crystal  space group  case  functional  remark  result
Sn0.49Zr0.29Ga0.15In0.07O1.89 glass  -  -  ML-r2SCAN+rVV10  a learned potential made the glass  density 6.09 g/cm³
Zn11In3BMo4  Cm, #8  -  ML-r2SCAN meta-GGA  -  shear modulus 59 GPa
hexagonal TaS2(0001)/tetragonal ZnF2(101) Schottky contact  -  -  ML-r2SCAN+rVV10 with HSE06 band edges  this method failed a lab check  electron barrier 2.92 eV
CeHf2  I4_1/amd, #141  (112) slab  ML-BEEF-vdW, on RPBE's structures  -  adsorption energy of CO by BEEF-vdW -2.95 eV
Mo3S4/Ge(111) stack  -  -  ML-r2SCAN meta-GGA  -  interface energy 0.58 J/m²
amorphous Si62W38 oxide  -  -  ML-r2SCAN+rVV10  a learned potential made the glass  formation energy -2.59 eV/atom
SnP2S6  R3, #146  vacant sulfur site, under the most favorable growth conditions for the defect  ML-r2SCAN+rVV10 with HSE06 band edges  further charges may be stable  formation energy with Fermi level in mid gap 0.98 eV
NbB2/AlN(10-10) stack  -  -  ML-r2SCAN meta-GGA  -  interface energy 2.41 J/m²
rhombohedral SrCN2(01-12) covered by tetragonal SrHBr(001), lattice match 2  -  -  ML-r2SCAN+rVV10 with HSE06 band edges  -  valence offset (film less substrate) -1.37 eV
non-crystalline B17Co48Fe35  -  -  ML-r2SCAN meta-GGA  a learned potential made the glass  formation energy 0.02 eV/atom
Ga0.875Al0.125As–AlP0.625As0.375 heterointerface, strained to Ge (110)  -  -  ML-HSE06+SOC  this method failed a lab check  hole barrier from the first layer into the second 0.72 eV
Sc15Al3Ga2Si6Sn4  P6_3mc, #186  -  ML-r2SCAN meta-GGA  -  plasma frequency 1.65 eV